Recall: the ML-estimated energy gap of LiNdS4Si is 3.31 eV.
The ML-estimated band gap energy of CsLa7S11 is close to 2.21 eV.
Worth remembering: CsCuI3 has an ML-estimated energy gap of 1.55 electron-volts.
Parameter used for CCl0.4I3.6 — ML-estimated band gap: 2.57 electronvolts
Parameter used for KNdO2 — ML-estimated band gap: 5.15 eV
Cs4CoSb2Cl12 datasheet
ML-estimated fundamental gap (typ.): 2.0 eV
Exercise 4. Use the fact that the ML-estimated band gap of CuLaS3Sr is 2.37 electron-volts.
For Br3F6H5O, the room-temperature ML-estimated band-gap energy is 3.1 eV.
Moreover, Zn3Si(SbSe4)2 has an ML-estimated band gap of 1.49 eV.
The ML-estimated band gap energy of Na2BiH5 is 1.9 eV.
WBr4O; ML-estimated fundamental gap; 1.9 eV
MgCoAs2O7 (C2) (room temperature) — ML-estimated band gap: 2.96 electron volts